Sb(0001) on top of Sn-terminated Zr2SnC(0001) (211 MAX type) was studied in ML-r2SCAN+rVV10 (remark: this method failed a lab check), where its work of separation equals 0.79 J m⁻².
Within ML-HSE06 + spin-orbit coupling, an InAs/In0.3125Al0.6875As0.3125Sb0.6875 heterostructure on a (001) AlSb substrate (remark: this method failed a lab check) is found to have a conduction-band offset (In0.3125Al0.6875As0.3125Sb0.6875 minus InAs) of 1.22 eV.
The Sr_In–In_Sr double antisite in Sr3In(BTe3)3 (R-3) (charge: 0) was studied in ML-DFT (r2SCAN), where its energy cost of swapping two nearby atoms equals 1.03 eV.
Within ML-DFT (r2SCAN), RbNbTeO6(012) (Pm) is found to have an ionization potential of 5.93 eV.
Hf4AsGaC2(10-11) (R3m) was studied in ML-DFT (r2SCAN), where its γ_surf equals 1.96 J m⁻².
Within ML-r2SCAN+rVV10 with HSE06 band edges, a tetragonal AgGaTe2(101)/monoclinic ZrSe3(101) stack is found to have a valence-band offset (AgGaTe2 minus ZrSe3) of 0.19 eV.
The Mn_Zr–Zr_Mn double antisite in La2MnZrS6 (P21/c) (charge: 0) was studied in ML-DFT (r2SCAN), where its energy cost of swapping two nearby atoms equals 0.60 eV.
Zr2NbGe2(201) (P4/mbm) was studied in ML-DFT (r2SCAN), where its γ_surf equals 1.96 J m⁻².
a-CaZrO3/InP was studied in ML-r2SCAN with hybrid band edges (remark: a learned potential made the glass; this method failed a lab check), where its conduction-band offset (CaZrO3 minus InP) equals 2.50 eV.
Within ML-r2SCAN+rVV10, YZrPSe(10-11) (R3m) is found to have an electron work function of 3.51 eV.
Tb3As2Te(110) (I4/mmm) was studied in ML-DFT (r2SCAN), where its electron work function equals 3.14 eV.
a LaYO3/LaAl0.25In0.75O3 heterostructure on a (001) BaSnO3 substrate was studied in an ML model of a dielectric-dependent hybrid + spin-orbit coupling (remark: this method failed a lab check), where its conduction-band offset (LaAl0.25In0.75O3 minus LaYO3) equals -1.46 eV.